Approximate values from a learned model for materials that may not exist (not first-principles results)

| formula | method | remark | conduction band offset E_c(second layer) − E_c(first layer) [eV] |
|---|---|---|---|
| InxAl1−xP (x = 0.5)/CdxMg1−xSe (x = 0.1875) interface, pseudomorphic on InP(001) | ML-HSE06+SOC | this method failed a lab check | 0.1 |
| Si0.03125Ge0.96875/Si0.59375Ge0.40625 on Si0.375Ge0.625(001) | ML-HSE06+SOC | this method failed a lab check | -0.4 |
| In0.625Al0.375As0.4375P0.5625/GaAs1−xPx (x = 0.1875) interface, pseudomorphic on GaAs(001) | ML-HSE06+SOC | this method failed a lab check | -0.1 |
| GaSb/In0.4375Ga0.5625As0.75Sb0.25 on GaP0.25Sb0.75(110) | ML-HSE06+SOC | this method failed a lab check | -0.7 |
| InAs1−xPx (x = 0.5625)/Al0.9375Ga0.0625As0.25Sb0.75 interface, pseudomorphic on GaSb(001) | ML-HSE06+SOC | this method failed a lab check | 1.0 |
| In0.5625Ga0.4375P/In0.3125Al0.1875Ga0.5As0.5Sb0.5 on InP(001) | ML-HSE06+SOC | this method failed a lab check | 0.1 |
| AlSb/Hg0.625Mg0.375Se0.5Te0.5 on InAs(001) | ML-HSE06+SOC | this method failed a lab check | -1.2 |
| GaSb/ZnSe1−xTex (x = 0.875) interface, pseudomorphic on In0.75Al0.25As(001) | ML-HSE06+SOC | this method failed a lab check | 0.3 |
| InxAl1−xAs (x = 0.1875)/Al0.5625Ga0.4375As0.6875P0.125Sb0.1875 interface, pseudomorphic on InP(001) | ML-HSE06+SOC | this method failed a lab check | 0.0 |
| InAs1−xSbx (x = 0.3125)/InxAl1−xSb (x = 0.1875) interface, pseudomorphic on Zn0.625Cd0.375Se(001) | ML-HSE06+SOC | this method failed a lab check | 0.8 |
| MgS/In0.25Ga0.75As0.8125P0.1875 interface, pseudomorphic on GaAs(110) | ML-HSE06+SOC | this method failed a lab check | -0.7 |
| ZnS0.5Te0.5/Al0.0625Ga0.9375As0.0625Sb0.9375 on InP(001) | ML-HSE06+SOC | this method failed a lab check | -0.1 |